VMoPd3 (space group I-4m2, tetragonal) was studied in ML-LDA, where its predicted E_gap equals 0.00 eV. A (20-1) slab of Nd3Pt3Si (space group C2/m, monoclinic) was studied in ML-r²SCAN, where its workfunction equals 2.66 eV.